Estimates for ideal, clean interfaces

cubic HoMg(100)/rhombohedral Ni₃C(101̄4) stack
functional: estimated r²SCAN+rVV10
work of separation: 4.03 J m-2

cubic PdCu₃(111)/cubic Cr(110) stack
functional: estimated r²SCAN+rVV10
work of separation: 3.86 J m-2

hexagonal MoN(112̄0)/rhombohedral La₄Ti₃O₁₂(0001) stack
functional: estimated r²SCAN+rVV10
remark: this method failed a lab check: work of separation
work of separation: 2.37 J m-2

cubic CuS₂(110)/tetragonal ZrAl₃(001) stack
functional: estimated r²SCAN+rVV10
work of separation: 2.78 J m-2

W(111) [Im3̄m]/hexagonal Ti₂AlN(0001) stack
functional: estimated r²SCAN+rVV10
work of separation: 4.61 J m-2

monoclinic Pd₅B₂(100)/rhombohedral RhF₃(011̄2) stack
functional: estimated r²SCAN+rVV10
remark: this method failed a lab check: work of separation
work of separation: 1.9 J m-2

orthorhombic SrHfO₃(010)/cubic NaBr(100) stack
functional: estimated r²SCAN+rVV10
work of separation: 1.02 J m-2

Zr(0001) on a Mo₂B(101) substrate
functional: estimated r²SCAN+rVV10
remark: this method has passed no lab check, and failed one on pairs that react
work of separation: 4.75 J m-2

tetragonal WSi₂(110)/cubic BeTe(111)A stack
functional: estimated r²SCAN+rVV10
remark: this method failed a lab check: work of separation
work of separation: 1.46 J m-2

orthorhombic ScGe(001)/SiC(110) [F4̄3m] stack
functional: estimated r²SCAN+rVV10
remark: this method failed a lab check: work of separation
work of separation: 2.37 J m-2

orthorhombic PtGe(011)/cubic Tl₂PtCl₆(111) stack
functional: estimated r²SCAN+rVV10
remark: this method failed a lab check: work of separation
work of separation: 0.6 J m-2

cubic Ta(110)/orthorhombic Ni₂Si(100) stack
functional: estimated r²SCAN+rVV10
work of separation: 4.5 J m-2

P213 PtAl(111) on P-3m1 TiS2(0001)
functional: estimated r²SCAN+rVV10
remark: this method failed a lab check: work of separation
work of separation: 1.32 J m-2

AgMg(110) on an Al-terminated Ta₂AlC(0001) substrate
functional: estimated r²SCAN+rVV10
remark: this method has passed no lab check, and failed one on pairs that react
work of separation: 2.4 J m-2

trigonal Ti₃O(0001)/cubic PrMg₂(100) stack
functional: estimated r²SCAN+rVV10
work of separation: 2.72 J m-2

tetragonal Li₂CN₂(101)/orthorhombic K₂S₃(100) stack
functional: estimated r²SCAN+rVV10
work of separation: 0.28 J m-2